Rough figures, taken from calculations and perturbed at random

approximate HSE06 predicts that F on O's site next to N on O's site in alpha-Al2O3 in R-3c has a complex binding energy for F<sub>O</sub><sup>•</sup> + N<sub>O</sub><sup>×</sup> ⇌ (F<sub>O</sub>-N<sub>O</sub>)<sup>•</sup> (positive means attraction) of 0.07 eV.
approximate HSE06 gives the Ga<sub>Al</sub>-Zr<sub>Al</sub> complex in AlN (aluminum nitride) a complex binding energy for Ga<sub>Al</sub><sup>×</sup> + Zr<sub>Al</sub>′ ⇌ (Ga<sub>Al</sub>-Zr<sub>Al</sub>)′ (positive means attraction) of 0.09 eV.